Mg3MoO6 (R3, No. 146)
functional: ML-r²SCAN+rVV10
bulk modulus B: 155 GPa

Cs2MnBr4 (Pnma)
functional: ML-r²SCAN+rVV10
bulk modulus B: 14.1 GPa